Machine-learning estimates:

When the Pd3Ti/a-HfO2 interface is calculated with ML-DFT (r2SCAN) (remark: a learned potential made the glass; this method failed a lab check), the gate electrode EWF is 4.2 eV.
When the crystalline Ti3Sr/a-HfO2 interface, with 4.5 O/nm² at the interface is calculated with ML-DFT (r2SCAN) (remark: a learned potential made the glass; this method failed a lab check), the gate electrode EWF is 3.3 eV.
When the Rh3Pd/a-HfO2 interface is calculated with ML-DFT (r2SCAN) (remark: a learned potential made the glass; this method failed a lab check), the gate electrode EWF is 4.7 eV.
When the CuRh/a-ZrO2 interface is calculated with ML-DFT (r2SCAN) (remark: a learned potential made the glass; this method failed a lab check), the gate electrode EWF is 4.5 eV.
We ran ML-DFT (r2SCAN) on the crystalline Ir3WC4/a-Al2O3 interface (remark: a learned potential made the glass; this method failed a lab check) and found that its gate electrode EWF is 4.6 eV.
When largely disordered Mg3Sr on amorphous HfO2 is calculated with ML-DFT (r2SCAN) (remark: a learned potential made the glass; this method failed a lab check), the gate electrode EWF is 3.2 eV.
When the largely disordered PtY/a-HfO2 interface is calculated with ML-DFT (r2SCAN) (remark: a learned potential made the glass; this method failed a lab check), the gate electrode EWF is 3.5 eV.
When the Zn3Mg/a-SiO2 interface is calculated with ML-DFT (r2SCAN) (remark: a learned potential made the glass; this method failed a lab check), the gate electrode EWF is 3.6 eV.
When Re3Y on amorphous SiO2 is calculated with ML-DFT (r2SCAN) (remark: a learned potential made the glass; this method failed a lab check), the gate electrode EWF is 3.4 eV.
When Co3Fe on amorphous Al2O3 is calculated with ML-DFT (r2SCAN) (remark: a learned potential made the glass; this method failed a lab check), the gate electrode EWF is 4.4 eV.
We ran ML-DFT (r2SCAN) on the Tc3Ir/a-HfSiO4 interface (remark: a learned potential made the glass; this method failed a lab check) and found that its gate electrode EWF is 4.5 eV.
When the InV/a-SiO2 interface is calculated with ML-DFT (r2SCAN) (remark: a learned potential made the glass; this method failed a lab check), the gate electrode EWF is 4.1 eV.
We ran ML-DFT (r2SCAN) on crystalline Ti3Mg on amorphous Al2O3 (remark: a learned potential made the glass; this method failed a lab check) and found that its gate electrode EWF is 3.5 eV.
When the crystalline Ta3Mo/a-ZrO2 interface, with 7 O/nm² at the interface is calculated with ML-DFT (r2SCAN) (remark: a learned potential made the glass; this method failed a lab check), the gate electrode EWF is 3.9 eV.
When the Tl3Zr/a-HfO2 interface is calculated with ML-DFT (r2SCAN) (remark: a learned potential made the glass; this method failed a lab check), the gate electrode EWF is 3.6 eV.
We ran ML-DFT (r2SCAN) on the crystalline Ta3MoN4/a-ZrO2 interface (remark: a learned potential made the glass; this method failed a lab check) and found that its gate electrode EWF is 4.4 eV.
When the crystalline W3AlC4/a-HfSiO4 interface is calculated with ML-DFT (r2SCAN) (remark: a learned potential made the glass; this method failed a lab check), the gate electrode EWF is 4.4 eV.
When the MnMo/a-HfSiO4 interface is calculated with ML-DFT (r2SCAN) (remark: a learned potential made the glass; this method failed a lab check), the gate electrode EWF is 4.2 eV.
We ran ML-DFT (r2SCAN) on Ti3Ni on amorphous HfSiO4 (remark: a learned potential made the glass; this method failed a lab check) and found that its gate electrode EWF is 3.9 eV.
When the CaNi/a-ZrO2 interface, with 2 O/nm² at the interface is calculated with ML-DFT (r2SCAN) (remark: a learned potential made the glass; this method failed a lab check), the gate electrode EWF is 3.5 eV.
When the Pt3Ba/a-ZrO2 interface, with 7 O/nm² at the interface is calculated with ML-DFT (r2SCAN) (remark: a learned potential made the glass; this method failed a lab check), the gate electrode EWF is 4.8 eV.
We ran ML-DFT (r2SCAN) on the CuRe/a-HfO2 interface, with 2 O/nm² at the interface (remark: a learned potential made the glass; this method failed a lab check) and found that its gate electrode EWF is 4.5 eV.
We ran ML-DFT (r2SCAN) on the Al3Zr/a-HfSiO4 interface (remark: a learned potential made the glass; this method failed a lab check) and found that its gate electrode EWF is 3.9 eV.
When the largely disordered SrTa/a-HfO2 interface is calculated with ML-DFT (r2SCAN) (remark: a learned potential made the glass; this method failed a lab check), the gate electrode EWF is 3.3 eV.
When crystalline Mo3NbC4 on amorphous HfO2 with 7 O/nm² between them is calculated with ML-DFT (r2SCAN) (remark: a learned potential made the glass; this method failed a lab check), the gate electrode EWF is 4.5 eV.
When the Re3La/a-HfO2 interface is calculated with ML-DFT (r2SCAN) (remark: a learned potential made the glass; this method failed a lab check), the gate electrode EWF is 3.4 eV.
When Mn3Lu on amorphous ZrO2 is calculated with ML-DFT (r2SCAN) (remark: a learned potential made the glass; this method failed a lab check), the gate electrode EWF is 3.7 eV.
When the largely disordered Be3Ir/a-Al2O3 interface, with 7 O/nm² at the interface is calculated with ML-DFT (r2SCAN) (remark: a learned potential made the glass; this method failed a lab check), the gate electrode EWF is 4.1 eV.
When Mn3Al on amorphous SiO2 is calculated with ML-DFT (r2SCAN) (remark: a learned potential made the glass; this method failed a lab check), the gate electrode EWF is 4.1 eV.
When the largely disordered Mg3Mo/a-HfO2 interface is calculated with ML-DFT (r2SCAN) (remark: a learned potential made the glass; this method failed a lab check), the gate electrode EWF is 3.4 eV.
When crystalline IrRu on amorphous HfO2 with 7 O/nm² between them is calculated with ML-DFT (r2SCAN) (remark: a learned potential made the glass; this method failed a lab check), the gate electrode EWF is 5.9 eV.
We ran ML-DFT (r2SCAN) on LaY on amorphous SiO2 (remark: a learned potential made the glass; this method failed a lab check) and found that its gate electrode EWF is 3.2 eV.